ML-r2SCAN+rVV10 with HSE06 band edges gives I4/mmm Pt2Si(112) on Fm-3m MgSe(100) (remark: this method failed a lab check) a barrier height ΦBn of 1.0 eV.
ML-r²SCAN gives Ba6Si3In in P21/m a predicted band-gap energy of 0.0 eV.
ML-r2SCAN+rVV10 predicts that amorphous SiAlYON (17.5 at.% Si, 10.8 at.% Al, 8.9 at.% Y, 59.7 at.% O and 3.1 at.% N) (remark: a learned potential made the glass) has a formation energy per atom (E_form) of -3.1 eV per atom.
ML-r²SCAN predicts that a (10-11)-oriented B4N3 surface in R-3m has an E_vac − EF of 5.0 eV.
ML-r2SCAN+rVV10 with HSE06 band edges predicts that a tetragonal MgF2(110)/tetragonal Ba2CaWO6(112) heterostructure has a barrier height for holes going from MgF2 to Ba2CaWO6 of -2.9 eV.
ML-r²SCAN gives Ni4Sn4Ta3 in I-42m an intraband plasma energy at the r2SCAN level of 2.0 eV.
ML-r²SCAN gives the potassium–osmium anti-site defect pair in K3O9Os2Y in Pca21 (charge: 0) a ΔE for site exchange of a nearby atom pair of 4.7 eV.
ML-r²SCAN predicts that a (01-12)-oriented BaHgSe2 surface in R-3m has an IP of 5.3 eV.